A fitted model's guesses for possibly hypothetical materials (not simulated directly).

## BaIn$_2$Mg$_6$ [P4/mmm, no. 123], (100) face
ML-BEEF-vdW, on RPBE's structures results
BEEF-vdW hydrogen adsorption energy E$_{ads}$: -0.3 eV

## Al$_3$NRh$_2$ [P6/mmm, no. 191], (20$\bar{2}$1) face
ML-r²SCAN results
r2SCAN-calculated hydrogen adsorption energy ΔE_H: -0.7 eV

## BiIn$_6$Np$_{18}$Pd$_2$ [P$\bar{3}$, no. 147], (120) face
ML-r²SCAN results
r2SCAN-calculated fluorine adsorption energy ΔE_F: -2.6 eV

## As$_4$Fe$_3$ [C2/m, no. 12], (20$\bar{1}$) face
ML-RPBE results
ΔE_CO* (RPBE): -0.9 eV

## HfZr2Si4Se [I-4m2], (001) surface
ML-r²SCAN results
r2SCAN-calculated hydrogen adsorption energy ΔE_H: 0.6 eV

## Au$_5$CoFe$_4$ [P4/mmm, no. 123], (105) face
ML-RPBE results
ΔE_HCOO* (RPBE): -1.2 eV

## Cr6AlSn [R-3], (10-10) surface
an ML model of the study of adsorption in HSE06+D4 (starting from r²SCAN's structures) results
adsorption energy ΔE_N calculated with HSE06+D4: -1.9 eV

## Be$_2$MnScZn$_2$ [P3m1, no. 156], (11$\bar{2}$0) face
ML-RPBE results
hydrogen adsorption energy calculated with the RPBE functional: -0.7 eV